Surrogate-model predictions

crystal	method	remark	work of separation [J/m²]
cubic ZrMo2(100) grown on tetragonal SmSF(001)	ML-r2SCAN+rVV10	this method failed a lab check: work of separation	2.41
CsCl-type TmTl(110) grown on bcc W(100)	ML-r2SCAN+rVV10	-	3.49
cubic YB12(111) grown on hcp Er(0001)	ML-r2SCAN+rVV10	-	4.75
rhombohedral Ti5Al2C3(0001) grown on perovskite YScO3(001)	ML-r2SCAN+rVV10	this method failed a lab check: work of separation	2.56